{"formula": "zinc metatitanate", "sg": "No. 161", "case": "(101̄4)-oriented surface", "xc": "ML-DFT-r2SCAN", "surface formation energy [J/m2]": 1.3}
{"formula": "Ca3Y2Si3O12", "sg": "P-1", "case": "(1-10) surface", "xc": "ML-DFT-r2SCAN", "surface formation energy [J/m2]": 1.2}
{"formula": "MgCu3Au4", "sg": "Pmma", "case": "(100) surface", "xc": "ML-DFT-r2SCAN", "surface formation energy [J/m2]": 1.1}
{"formula": "MgZnTe₂", "sg": "No. 122", "case": "(110)-oriented surface", "xc": "ML-DFT-r2SCAN", "surface formation energy [J/m2]": 0.3}
{"formula": "Zr₂Ni₃Pt₃", "sg": "No. 47", "case": "(011)-oriented surface", "xc": "ML-DFT-r2SCAN", "surface formation energy [J/m2]": 2.3}
{"formula": "YbZnAl2", "sg": "Cmcm", "case": "(130) surface", "xc": "ML-DFT-r2SCAN", "surface formation energy [J/m2]": 1.1}
{"formula": "TaMoFeCoSi₂", "sg": "No. 31", "case": "(010)-oriented surface", "xc": "ML-r2SCAN+rVV10", "surface formation energy [J/m2]": 3.1}
{"formula": "PdCrTe₆", "sg": "No. 2", "case": "(001)-oriented surface", "xc": "ML-r2SCAN+rVV10", "surface formation energy [J/m2]": 0.3}
{"formula": "Ta4TcO3", "sg": "P-6m2", "case": "(10-11) surface", "xc": "ML-DFT-r2SCAN", "surface formation energy [J/m2]": 2.0}
{"formula": "Nb₅Zr", "sg": "No. 12", "case": "(111̄)-oriented surface", "xc": "ML-DFT-r2SCAN", "surface formation energy [J/m2]": 2.2}
{"formula": "Ti₂ZnN", "sg": "No. 63", "case": "(150)-oriented surface", "xc": "ML-DFT-r2SCAN", "surface formation energy [J/m2]": 1.8}
{"formula": "IrCoB₃", "sg": "No. 63", "case": "(010)-oriented surface", "xc": "ML-DFT-r2SCAN", "surface formation energy [J/m2]": 1.8}
{"formula": "BiScO₂", "sg": "No. 148", "case": "(112̄0)-oriented surface", "xc": "ML-r2SCAN+rVV10", "surface formation energy [J/m2]": 0.9}
{"formula": "Zr₃SiRe₅", "sg": "No. 148", "case": "(21̄1̄6)-oriented surface", "xc": "ML-DFT-r2SCAN", "surface formation energy [J/m2]": 2.8}
{"formula": "Ga₂Co₃", "sg": "No. 43", "case": "(100)-oriented surface", "xc": "ML-r2SCAN+rVV10", "surface formation energy [J/m2]": 1.8}
{"formula": "iron mononitride", "sg": "No. 216", "case": "(111)-oriented surface", "xc": "ML-DFT-r2SCAN", "surface formation energy [J/m2]": 1.7}